Learned estimates of DFT results:

[ML-r2SCAN+rVV10] SbAsTe2Se in P3m1: estimated band gap = 0.51 eV
[ML-r2SCAN+rVV10] Ba4Sr15SbAs6P2 in #111: estimated band gap = 0.00 eV
[ML-r2SCAN+rVV10] magnesium titanium selenide (MgTi2Se4) in #12: estimated band gap = 0.00 eV
[ML-r²SCAN] Sr-In-Sn compound Sr3In2Sn9 in #71: estimated band gap = 0.00 eV
[ML-r²SCAN] Ca-Co-Cu compound Ca4Co2Cu in #166: estimated band gap = 0.00 eV
[ML-GGA-PBEsol] TaPAs2 in Pnma: estimated band gap = 0.00 eV
[ML-r²SCAN] LaNiCuAg in R3m: estimated band gap = 0.00 eV
[ML-r²SCAN] lanthanum gallium copper germanide (La6Ga2CuGe) in #107: estimated band gap = 0.00 eV